Estimates, from a fitted model

# ML-estimated compression modulus [GPa]; ML-estimated formation enthalpy [eV/atom]
LaMn0.56Ga0.44O3: 160 -3.0
Ir2SrO6: 110 -1.4
SrKF3 (Pm-3m): 44 -3.7
Al2Nb2C: 180 -0.54
RuTaS4: 59 -0.9
Bi1.91Sb0.09Te3: 35 -0.16
GaLi3H6: 24 -0.22
monoclinic La3Br2N5 (P2_1/c, monoclinic): 73 -1.5
Er4Sb2S9: 59 -1.6
B(Mo3Te4)2: 43 -0.28
SnHO: 18 -0.9
AlVNd2O6: 180 -3.5
Cr0.4Pt0.6Te2: 46 -0.31
Al0.98In0.02P: 90 -0.80
B2WO6: 47 -2.4
ScOsS: 160 -1.0
Mo3O: 270 -0.54
Cl3H4SeTl: 10 -0.58
NbSe2Br: 28 -0.9
Ir2V4O: 270 -0.9
PbFeNd: 67 -0.36
Si4Pt15: 240 -0.45
Fe4LaGe12: 110 -0.21
C0.67O1.9S0.1: 16 -1.0
Hf0.99Mg0.01C0.967: 240 -1.1
ordered WSe0.5S1.5: 58 -0.8
Sn3P4: 47 -0.15
CrCuO3: 160 -1.5
CaCu: 35 -0.10
As7LiO24Ta2Tl2: 45 -1.8
Ir0.2Ru0.8: 320 -0.01
Co0.96Mn0.04Al2O4: 220 -2.9